Within ML-r²SCAN, Sc4Nb2Sn3C3 (C2/c, no. 15) is found to have an ε2^inter(1.25 eV) of 22.7.
Within ML-r²SCAN, Sr3Al2Cu4P3Ir3 (P-6m2, no. 187) is found to have an ε2^inter(1.25 eV) of 20.3.
ScCu6Au5 (Immm, no. 71) was studied in ML-r²SCAN, where its ε2^inter(1.25 eV) equals 27.1.
Nb6SnAu (I41/acd, no. 142) was studied in ML-r²SCAN, where its ε2^inter(1.25 eV) equals 42.2.